Learned estimates of DFT results for real and hypothetical materials (not calculations)

According to ML-r²SCAN+rVV10 with HSE06 band edges, C on Se's site in Ga4Ge5AuSeS14 [P21/c] (remark: further charges may be stable) has an acceptor level (-1/0) above Ev of 0.80 eV.

At the ML-r2SCAN level, a hafnium nitride/cadmium sulfide (10-10) Schottky contact shows an interfacial energy of 0.37 J m⁻².

At the ML-r²SCAN+rVV10 with HSE06 band edges level, ML bismuth telluride supported on zirconium nitride (100) (remark: this method failed a lab check) shows an electron Schottky barrier of -0.89 eV.

According to ML-r2SCAN, Co(SO4)F [R3] has a predicted bandgap energy of 0.82 eV.

At the ML-r2SCAN level, As39Ge30S31 glass (remark: a learned potential made the glass) shows an ε(0) of 14.1.

According to ML-r²SCAN+U and HSE06, Al6CoO8 [Fm-3m] has an electronic contribution to the dielectric constant of 3.23.

At the ML-r²SCAN+rVV10 level, Ti2Mn2NbVS12 [P-3m1] shows a bulk modulus B0 of 41.0 GPa.

According to ML-RPBE, the (011) surface plane of AsAu2Ba6 [Pnnm] has a C adsorption energy (RPBE) of 3.40 eV.

At the ML-r2SCAN level, the (10-11) surface of ScRuGe [P-6m2] shows a work function φ of 3.84 eV.

At the ML-r²SCAN+rVV10 level, iron(110) on titanium monoboride (210) (FeB structure) (remark: this method failed a lab check) shows a work of separation (WoS) of 4.45 J m⁻².

According to ML-r²SCAN with HSE06 band edges, a Ti2AlC/germanium(110) Schottky contact (remark: this method failed a lab check) has an electron Schottky barrier of 0.42 eV.

According to ML-r2SCAN, AgP3Se6 [R3] has a hole effective mass of 1.38 m0.

According to ML-r²SCAN+rVV10, GaLi2Se4Tl [I-4] has a formation energy of -0.88 eV atom⁻¹.

At the ML-r²SCAN+U+rVV10 level, the (11-20) surface plane of Br3GeNa [P6_3/mmc] (from the bulk band edges) shows an E_vac − E_VBM of 6.00 eV.

According to an ML model of a dielectric-dependent hybrid with spin–orbit coupling, the Sr0.5Pb0.5SnO3–BiYO3 heterointerface (substrate: CaZrO3(001)) (remark: this method failed a lab check) has a hole barrier from Sr0.5Pb0.5SnO3 into BiYO3 of -0.67 eV.

According to ML-r2SCAN, GdHO [P2_1/c] (300 K) has an isotopically pure lattice thermal conductivity of 17.3 W/mK.

According to ML-r2SCAN, Ac6O12Te [Pnnm] (temperature: 300) has a directionally averaged lattice thermal conductivity κl at 300 K for a monoisotopic composition (Peierls–Boltzmann equation, r2SCAN) of 3.12 W/mK.

According to ML-r2SCAN, Bi2Mg3O6 [C2/m] has a hole effective mass of 1.30 m0.

According to ML-HSEsol, NaSi2N3 [P31] has a predicted bandgap energy of 5.54 eV.

At the ML-r²SCAN+rVV10 level, the B2 TiTc(100)/anti-Ruddlesden-Popper Ca4P2O(001) interface (remark: this method failed a lab check) shows a work of interfacial separation of 2.06 J m⁻².

According to ML-r²SCANh, As7Hf3Na5Zn2 [I-42d] (remark: without LO-TO splitting) has an ω_max(Γ) of 266 cm⁻¹.

At the ML-r²SCAN+rVV10 with HSE06 band edges level, the Y_{La} defect in KLaTe2 [R-3m] (in the growth limit that most favours this defect) (remark: further charges may be stable) shows a defect formation energy E^f for a mid-gap Fermi level of -0.03 eV.

At the ML-r²SCAN+rVV10 level, the (001) surface of CaIn2Se4 [Fddd] shows a surface formation energy of 0.46 J m⁻².

According to ML-r2SCAN, amorphous Fe83B8Zn9 (remark: a learned potential made the glass) has an E_form of 0.10 eV atom⁻¹.

According to ML-r2SCAN, Fe2GeSiZr2 [Pmn2_1] has a predicted bandgap energy of 0.00 eV.

At the ML-r²SCAN with HSE06 band edges level, BeCu on AlP(001) (remark: this method failed a lab check) shows an electron Schottky barrier of 0.69 eV.

At the ML model of the study of adsorption in HSE06 (starting from r²SCAN+rVV10's structures) level, the (11-20) surface of CdIn4Sb4Te [R3m] shows an energy of oxygen adsorption with the Heyd–Scuseria–Ernzerhof (HSE06) functional of 1.33 eV.

According to ML-r2SCAN, an YIr2/Cd2SeTe(001) Schottky contact has an interfacial energy of 0.20 J m⁻².

At the ML-r2SCAN level, the (01-12) surface of CsK(BF4)2 [R-3m] shows an E_vac − E_VBM of 9.13 eV.

At the ML-r2SCAN level, CoMnMo [Imma] shows an electron-phonon resistivity at 300 K of 49 μΩ·cm.

At the ML-r²SCAN+rVV10 level, Ga2GeMgSb4 [I-4] shows a predicted bandgap energy of 0.28 eV.

At the ML-r²SCAN with HSE06 band edges level, an Y5Sn3/gallium nitride (10-10) Schottky contact (remark: this method failed a lab check) shows an electron Schottky barrier of 0.86 eV.